Properties predicted by machine learning (not calculations):

Crystal; Method; Remark; Result
glassy Si25Te45Se30; ML-r2SCAN with HSE06's shift; "a learned potential made the glass; this method failed a lab check"; predicted Tauc gap energy E_T 1.18 eV
Pb(001) coating on IrO2(100); ML-r2SCAN+rVV10; this method failed a lab check; work of separation 1.92 J/m²